Calculated results with some random noise added

crystal; symmetry; system; functional; remark; result
monoclinic Al₂O₃; C2/m, #12; diffusion of the Hf_Al-V_Al complex, θ-phase, q = -2; approximate r²SCAN; -; migration barrier (along [0 1 0]) 2.74 eV
cubic Sc₂O₃; Ia-3, #206; interstitial nickel diffusion, bixbyite, q = +2, unpaired electrons: 2; approximate HSE; -; migration barrier (in all three dimensions) 1.74 eV
cubic ZnTe; F-43m, #216; diffusion of the Cu_Zn-V_Zn complex, zinc-blende, q = -2, unpaired electrons: 1; approximate r²SCAN; At the lowest form or the saddle a carrier is only weakly bound, and spreads over much of the supercell; migration barrier (in all three dimensions) 1.2 eV
hexagonal WSe₂; P6₃/mmc, #194; interstitial silicon diffusion, bulk 2H, q = 0; approximate r²SCAN; -; migration barrier (within the (0 0 1) plane) 0.89 eV
orthorhombic YF₃; Pnma, #62; interstitial arsenic diffusion, orthorhombic, q = -1; approximate HSE; -; migration barrier (in all three dimensions) 1.91 eV
rhombohedral YOF; R-3m, #166; interstitial manganese diffusion, rhombohedral, q = +3, unpaired electrons: 4; approximate r²SCAN; "r2SCAN's barrier changed by +0.32 eV from the smaller supercell to the larger, so it may not be converged in the cell's size; In r2SCAN a form with the displaced host atom further from the guest, or the host further rearranged, lies up to 0.4 eV below the lowest compact form; In r2SCAN the search met a form with two or more host atoms on other elements' sites, 2.9 eV under the path's top; The r2SCAN search in 96 sites also met a path whose top is at only about 2.0 eV; The lowest form's or the saddle's largest moves, in the smaller cell and then in HSE06, add up to over 0.8 Å, so HSE06's value is less sure"; migration barrier (within the (0 0 1) plane) 2.56 eV
cubic SiC; F-43m, #216; interstitial indium diffusion, 3C, q = +3; approximate r²SCAN; -; migration barrier (in all three dimensions) 3.44 eV
cubic In₂O₃; Ia-3, #206; interstitial fluorine diffusion, bixbyite, q = -1; approximate r²SCAN; -; migration barrier (in all three dimensions) 1.85 eV
GaN; P63mc; B migration by the vacancy mechanism, wurtzite, on Ga's site, paired with a vacancy of Ga, charge -3; approximate r²SCAN; -; migration barrier (in all three dimensions) 2.37 eV
hexagonal Si₃N₄; P6₃/m, #176; interstitial calcium diffusion, β-phase, q = +2; approximate r²SCAN; -; migration barrier (along [0 0 1]) 0.3 eV
hexagonal AlN; P6₃mc, #186; diffusion of the S_N-V_N complex, wurtzite, q = +2; approximate r²SCAN; The guest and the vacancy have formal charges of one sign, so they may repel, and be kept together only by the definition; migration barrier (within the (0 0 1) plane) 4.45 eV
monoclinic HfO₂; P2₁/c, #14; diffusion of the Zr_Hf-V_Hf complex, monoclinic, q = -4; approximate r²SCAN; -; migration barrier (along [0 0 1]) 2.85 eV
SnO2; P42/mnm; Na migration by the interstitial mechanism, rutile, charge +1; approximate r²SCAN; -; migration barrier (along [0 0 1]) 0.13 eV
cubic AlAs; F-43m, #216; interstitial iron diffusion, zinc-blende, q = +1, unpaired electrons: 3; approximate r²SCAN; -; migration barrier (in all three dimensions) 0.66 eV
GeO2; P42/mnm; As migration by the interstitial mechanism, rutile, charge +3; approximate r²SCAN; -; migration barrier (along [0 1 0]) 1.82 eV
cubic BN; F-43m, #216; interstitial carbon diffusion, zinc-blende, q = 0; approximate r²SCAN; -; migration barrier (in all three dimensions) 1.64 eV